Predictions of a model fitted to DFT for possibly hypothetical materials (not first-principles results):

Compound; Method; Remark; Work of separation (WoS) [J m⁻²]
I4/mmm MoSi2(001) on Fm-3m Cu(110), fit 3; ML-r2SCAN+rVV10; this method failed a lab check; 3.27
bcc W (100) on top of Pd2Si (0001); ML-r2SCAN+rVV10; this method failed a lab check; 4.56
Nb3Au (100) on top of Na2S5 (001); ML-r2SCAN+rVV10; this method failed a lab check; 4.01
GaP (110) on top of ScPO4 (110); ML-r2SCAN+rVV10; this method failed a lab check; 0.49